ML estimates for known or invented materials.

- Mn₆Al₅Si₆ (#59): ML-r2SCAN meta-GGA electron-phonon resistivity at 300 K 67 μΩ·cm